Estimates for ideal, clean interfaces

Crystal & Theory & Interfacial work of separation [J/m2] \\
\hline
Rh(111) covered by Y2C(0001) & ML-estimated r2SCAN+rVV10 & 4.2 \\